A fitted model's guesses for materials that may not exist (not calculations):

ML-r²SCAN+rVV10 predicts that a-(Al₂O₃)₀.₂₈(HfO₂)₀.₄₇₆(Sc₂O₃)₀.₁₁₉(SiO₂)₀.₁₂₆ (remark: a learned potential made the glass) has a dens. of 5.70 g/cm³. ML-HSE06 predicts that InBeKI₄ in P2₁/m, no. 11 has an estimated E_gap of 3.69 eV. ML-r²SCAN+U predicts that Nb₂MnMg₂O₈ in P2₁/c, no. 14 has an E_f of -2.89 eV per atom. ML-HSE06 gives Cr₂Na₄Te₃S₆ in I-4, no. 82 an ε_inf of 7.00. ML-r²SCAN+U and PBEsol+U gives Cr₂Ca₃Si₃O₁₂ in I4₁/a, no. 88 an ε_inf of 3.77. ML-r²SCAN gives SnZrS₂ in R-3m, no. 166 a plasma energy of 5.21 eV. ML-r²SCAN predicts that the PdTe/InAs(001) contact has an interface energy of 0.58 J m-2. an ML model of a learned potential predicts that a-Ge₇As₃₂Te₆₁ has a dens. of 5.35 g/cm³. ML-r²SCAN gives ThBi₂Si₁₂O₄ in R-3m, no. 166 a rigidity modulus of 49 GPa. ML-r²SCAN+rVV10 predicts that Ni₂Si(100) deposited on 4H SiC(11-20) (remark: this method failed a lab check) has an ideal work of separation (W_sep) of 3.34 J m-2. ML-r²SCAN gives a neutral vacant Mg site in MgSr₂Ge₂OS₆ in P-42₁m, no. 113 (Mg-rich) a formation energy of 6.29 eV. ML-r²SCAN with hybrid band edges, after melting in r²SCAN gives a Si channel with an a-P₂O₅ dielectric (remark: this method failed a lab check) a conduction-band offset (P₂O₅ minus Si) of 3.93 eV.